This document contains no calculations or measurements, only machine-learned estimates of what each named method would give. Some random noise has been added.

Method: ML-predicted HSE06; property: binding energy (positive if they attract) (between neutral defects); structure: Ge on Si's site next to Se on C's site in 3C-SiC (F-43m); value: 0.54 eV.
At the ML-predicted r2SCAN level, the segregation energy per atom (most stable interface position minus a position inside the semiconductor) for the a-Nb<sub>0.9</sub>Ti<sub>0.1</sub>O<sub>2.45</sub>/SiGe(001) interface with a single molybdenum interstitial (remark: an idealized interface; a learned potential made the glass) is -0.5 eV.
The predicted bulk-to-interface transfer energy (dopant energy at the best interface site minus that in the semiconductor) for interstitial scandium sitting between the PtIn<sub>2</sub> film and the Ge(110) surface (remark: an idealized interface), using ML-predicted r2SCAN, is about -2.6 eV.
For the work of separation (relaxed, with the impurity staying on whichever surface gives the lower energy) of the Mo(110)/tetragonal zirconia-structured ZrO<sub>2</sub>(001) boundary decorated with 4.4 atoms of carbon per square nanometre (remark: not checked against measurements), ML-predicted r2SCAN yields about 1.11 J m-2.
Question: For a vacancy of O next to interstitial B in α-Al2O3 (R-3c), what is the binding energy E_b for neutral defects (energy cost of separating the pair) in ML-predicted HSE06? Answer: 4.8 eV.
What does ML-predicted r2SCAN give for the relaxed separation energy per unit area of the AgMg(110)/MoB<sub>2</sub>(10-14) boundary decorated with 6.4 carbon atoms per square nanometre (remark: not checked against measurements)? 2.23 J m-2.
The ML-predicted r2SCAN data give the segregation energy per atom (most stable interface position minus a position inside the semiconductor) for substitutional arsenic on the Si site sitting between the Nb film and the SiGe(110) surface (remark: an idealized interface) as -1.1 eV.
Note on a nearest-neighbor Pt_Si–Zn_i pair in diamond cubic silicon (No. 227): binding energy (neutral defects, energy cost of separating the pair) with ML-predicted HSE06 is 1.8 eV.
The association energy (neutral pair from neutral constituents, isolated defects minus complex) that ML-predicted HSE06 assigns to a defect pair of Sb substituting for In and vanadium substituting for Ga in InGaZnO4 (No. 10, long-range-ordered alloy) is 0.0 eV.
The ML-predicted HSE06 result for the interstitial trapping energy (energy before capture minus energy after, neutral charge states throughout) of the complex formed when the tungsten interstitial joins the vacancy-dopant cluster N3V in α-Ge is 4.3 eV.
The entry for an extra nitrogen atom between lattice sites held at a vacancy with four P on neighbouring lattice sites in diamond-cubic germanium records the ML-predicted HSE06 interstitial trapping energy (energy before capture minus energy after, neutral charge states throughout) as 1.6 eV.
In the ML-predicted r2SCAN description of the interface between Ti(0001) and TiB(210) containing chlorine at 4.3 atoms per nm² (remark: not checked against measurements), the relaxed work of separation (cost per unit area of detaching the film, with the impurity on the more favourable face) is about 1.9 J m-2.
Turning to a dopant-vacancy complex of composition PB2V in diamond-cubic germanium (remark: all defects neutral), the ML-predicted HSE06 total vacancy-dopant binding energy amounts to 1.8 eV.
For a P-on-Te substitution next to the vanadium interstitial in TeZn, ML-predicted HSE06 gives the E$_{b}$ for neutral defects (positive if bound) as about 2.2 eV.
